Approximate values from a learned model for real and hypothetical materials

Task: estimate the ML-DFT-HSE06 result for a vanadium substitutional on Mg in tetragonal MgGeN$_{2}$ (magnesium germanium nitride) [I-42d, No. 122] (remark: further charges may be stable).
Answer: (1+/0) level relative to the valence band maximum 3.1 eV

Q: What does ML-r2SCAN+rVV10 with HSE06 band edges give for a native Cu interstitial in chalcopyrite copper indium ditelluride (remark: further charges may be stable)?
A: The (1+/0) level relative to the valence band maximum is 1.0 eV.

Task: estimate the ML-r2SCAN+rVV10 with HSE06 band edges result for a Br substitutional on S in rhombohedral YRbS$_{2}$ [R-3m, No. 166] (remark: further charges may be stable).
Answer: (1+/0) level relative to the valence band maximum 3.2 eV

Q: What does ML-r2SCAN with HSE06 band edges give for Ge vacancy in CaGe2O5 [Cmcm] (remark: further charges may be stable)?
A: The (1+/0) level relative to the valence band maximum is 1.5 eV.

Q: What does ML-DFT-HSE06 give for a Mn interstitial in cubic Si (elemental silicon) [Fd-3m, No. 227] (remark: further charges may be stable)?
A: The (1+/0) level relative to the valence band maximum is 0.8 eV.

Q: What does ML-DFT-HSE06 give for Y on Ra's site in RaSr3S4 [Cmmm] (remark: further charges may be stable)?
A: The (1+/0) level relative to the valence band maximum is 3.3 eV.

Task: estimate the ML-DD-RSH-CAM result for Si on the Mg site in tetragonal SnMg$_{2}$SiP$_{4}$ [I-4, No. 82] (remark: further charges may be stable).
Answer: (1+/0) level relative to the valence band maximum 1.8 eV

Q: What does ML-r2SCAN with HSE06 band edges give for a Dy substitutional on Zn in monoclinic ZnSiAsP [Cc, No. 9] (remark: further charges may be stable; 4f levels left out)?
A: The (1+/0) level relative to the valence band maximum is 1.7 eV.

Q: What does ML-r2SCAN with HSE06 band edges give for Al on the Sc site in cubic ordered Sc$_{0.75}$Al$_{0.25}$N [P-43m, No. 215] (remark: further charges may be stable)?
A: The (1+/0) level relative to the valence band maximum is 0.3 eV.

Q: What does ML-r2SCAN+rVV10 with HSE06 band edges give for a native Hf interstitial in trigonal HfSe$_{2}$ (hafnium(IV) selenide) [P-3m1, No. 164] (remark: further charges may be stable)?
A: The (1+/0) level relative to the valence band maximum is 1.1 eV.

Q: What does ML-DFT-HSE06 give for a Si substitutional on Ge in monoclinic ZnCu$_{2}$GeTe$_{3}$S [Cc, No. 9] (remark: further charges may be stable)?
A: The (1+/0) level relative to the valence band maximum is 0.0 eV.

Q: What does ML-DFT-HSE06 give for Y on Zr's site in Sr7Y14Zr7SiO44 [P2] (remark: further charges may be stable)?
A: The (1+/0) level relative to the valence band maximum is 0.5 eV.

Q: What does ML-DD-RSH-CAM give for Zn on Zr's site in Lu2ZrO5 [Cmcm] (remark: further charges may be stable)?
A: The (1+/0) level relative to the valence band maximum is 1.9 eV.

Task: estimate the ML-DFT-HSE06 result for a F substitutional on O in trigonal SiO$_{2}$ (silicon(IV) oxide) [P3$_{2}$21, No. 154] (remark: further charges may be stable).
Answer: (1+/0) level relative to the valence band maximum 5.1 eV

Q: What does ML-DD-RSH-CAM give for the N vacancy in tetragonal ordered In$_{0.5}$Ga$_{0.5}$N [I-42d, No. 122] (remark: further charges may be stable)?
A: The (1+/0) level relative to the valence band maximum is 1.6 eV.

Task: estimate the ML-DD-RSH-CAM result for a H interstitial in cubic zirconium tungstate [P2$_{1}$3, No. 198] (remark: further charges may be stable).
Answer: (1+/0) level relative to the valence band maximum 5.1 eV

Task: estimate the ML-r2SCAN+rVV10 with HSE06 band edges result for an I substitutional on Se in monoclinic HfSe$_{3}$ (hafnium triselenide) [P2$_{1}$/m, No. 11] (remark: further charges may be stable).
Answer: (1+/0) level relative to the valence band maximum 0.9 eV

Q: What does ML-DFT-HSE06 give for La on H's site in C10H20O7 [P-1] (remark: further charges may be stable)?
A: The (1+/0) level relative to the valence band maximum is 3.7 eV.

Q: What does ML-DD-RSH-CAM give for a Mg substitutional on Cu in hexagonal CuLa$_{3}$SiSe$_{7}$ [P6$_{3}$, No. 173] (remark: further charges may be stable)?
A: The (1+/0) level relative to the valence band maximum is 2.6 eV.

Q: What does ML-DFT-HSE06 give for a Li substitutional on Hg in tetragonal ordered Hg$_{0.2}$Mg$_{0.8}$O [I-4m2, No. 119] (remark: further charges may be stable)?
A: The (1+/0) level relative to the valence band maximum is 0.2 eV.

Task: estimate the ML-r2SCAN with HSE06 band edges result for N on O's site in BaZnO2 [P3121] (remark: further charges may be stable).
Answer: (1+/0) level relative to the valence band maximum 1.0 eV

Task: estimate the ML-DD-RSH-CAM result for Se on Zn's site in CdZnSe2 [Pna21] (remark: further charges may be stable).
Answer: (1+/0) level relative to the valence band maximum 0.8 eV

Q: What does ML-DFT-HSE06 give for Br on O's site in Nb2Pd3O8 [Pbam] (remark: further charges may be stable)?
A: The (1+/0) level relative to the valence band maximum is 1.6 eV.

Q: What does ML-DFT-HSE06 give for P on Fe's site in PaFe4P12 [Im-3] (remark: further charges may be stable)?
A: The (1+/0) level relative to the valence band maximum is 0.8 eV.

Q: What does ML-DD-RSH-CAM give for a N substitutional on O in orthorhombic C$_{19}$H$_{20}$O [Cmc2$_{1}$, No. 36] (remark: further charges may be stable)?
A: The (1+/0) level relative to the valence band maximum is 0.7 eV.

Q: What does ML-DD-RSH-CAM give for an Al substitutional on Mg in trigonal V$_{2}$MgAg$_{2}$BaO$_{8}$ [P-3, No. 147] (remark: further charges may be stable)?
A: The (1+/0) level relative to the valence band maximum is 3.7 eV.

Q: What does ML-r2SCAN+rVV10 with HSE06 band edges give for Se on Rb's site in Rb3BSe3 [P21/m] (remark: further charges may be stable)?
A: The (1+/0) level relative to the valence band maximum is 0.8 eV.

Task: estimate the ML-DFT-HSE06 result for Dy on Ba's site in BaZrO3 [R-3c] (remark: further charges may be stable; 4f levels left out).
Answer: (1+/0) level relative to the valence band maximum 4.7 eV

Q: What does ML-DFT-HSE06 give for O vacancy in NaIO4 [I41/a] (remark: further charges may be stable)?
A: The (1+/0) level relative to the valence band maximum is 1.2 eV.

Q: What does ML-r2SCAN+rVV10 with HSE06 band edges give for O on Br's site in CsCdBr3 [P63/mmc] (remark: further charges may be stable)?
A: The (1+/0) level relative to the valence band maximum is 1.6 eV.

Q: What does ML-DD-RSH-CAM give for a H interstitial in monoclinic Li$_{2}$Ti$_{6}$O$_{13}$ (lithium hexatitanate) [C2/m, No. 12] (remark: further charges may be stable)?
A: The (1+/0) level relative to the valence band maximum is 4.6 eV.

Q: What does ML-DFT-HSE06 give for Cl on O's site in K2USnO6 [Fm-3m] (remark: further charges may be stable)?
A: The (1+/0) level relative to the valence band maximum is 2.5 eV.